Within ML-r²SCAN+rVV10, the rhombohedral Sc2MgSe4 (0001) surface (space group R-3m) is found to have an ionisation energy of 6.71 eV. The (100) surface of CaO (space group Fm-3m) was studied in ML-DFT-r2SCAN, where its ionisation energy equals 4.27 eV. the tetragonal RhAsS (110) surface (space group I-42d) was studied in ML-r²SCAN+rVV10, where its ionisation energy equals 5.27 eV. Within ML-r²SCAN+rVV10, the orthorhombic ZrAc2Se5 (001) surface (space group Pnma) is found to have an ionisation energy of 5.74 eV. Within ML-r²SCAN+rVV10, the orthorhombic CoLiO2 (100) surface (space group I222) is found to have an ionisation energy of 4.91 eV. the tetragonal BaPtK2Se4 (110) surface (space group I-42m) was studied in ML-DFT-r2SCAN, where its ionisation energy equals 3.53 eV. Within ML-r²SCAN+rVV10, the monoclinic OsPbO4 (001) surface (space group P2_1/c) is found to have an ionisation energy of 5.14 eV. Within ML-r²SCAN+rVV10, the orthorhombic Sr5GeS3 (130) surface (space group Cmcm) is found to have an ionisation energy of 2.55 eV.